We used a machine-learned model to estimate what the named method would give for every value below; these are not calculations or measurements. Some random noise has been added.

The ML-predicted HSE06 value of the complex binding energy (sum of the two neutral formation energies minus that of the neutral pair) for the 1NN complex of one Hf atom in place of a host Ge atom with Al on the Ge sublattice in Ge is -0.3 eV.
For a system consisting of Re occupying one Ti site paired with H on the O sublattice at nearest-neighbour distance in rutile TiO2 (remark: all defects neutral), the ML-predicted HSE06 pair binding energy is 0.75 eV.
ML-predicted r2SCAN puts the separation energy per unit area (after relaxation, impurity kept on the side that minimizes the energy) for Pd(001)/Li3PO4(010) (lithiophosphate structure) with 1.4e15 atoms/cm² of S between film and substrate (remark: not checked against measurements) at 0.1 J/m².
[ML-predicted r2SCAN+rVV10] The relaxed work of separation (impurity left on the energetically preferred surface) for the RuAl(110)/Hf-ended SrHfO3(101) (orthorhombic perovskite structure) interface after the addition of 4.5 H atoms per square nanometre (remark: this method failed a lab check: a work of adhesion's change between two substrates) is 1.5 J/m².
The ML-predicted r2SCAN result for the interfacial work of separation (both surfaces relaxed, impurity retained by the one that binds it more strongly) of the Pd(111)/PtCoO2(01-12) (delafossite structure) boundary decorated with S impurities at 9.7e14 cm⁻² (remark: not checked against measurements) is 0.78 J/m2.
The table lists the ML-predicted HSE06 sequential binding energy (energy with which the preformed neutral cluster holds one further neutral interstitial) for the Cu interstitial bound to the S3V complex in germanium as 2.3 eV.
The table lists the ML-predicted HSE06 binding energy (energy released when two neutral defects form a neutral pair) for a single Co interstitial in the first coordination shell of a single P atom replacing Ge in germanium as 0.75 eV.
System: the nearest-neighbour pair of a single Ca atom replacing Si and substitutional Ta on the Si site in SiGe; functional: ML-predicted HSE06; defect binding energy (pair and separate parts all uncharged, positive means bound): 1.1 eV.
In the ML-predicted HSE06 description of vanadium substituting for Ge and a single Li interstitial on neighbouring sites in SiGe (F-43m), the binding energy (drop in energy from two distant neutral defects to one neutral pair) is 0.87 eV.
[ML-predicted HSE06] The pair binding energy (neutral charge states, negative if unbound) for the Sb-on-C substitution and the Si monovacancy in adjacent positions in the 4H-SiC lattice is 7.50 eV.
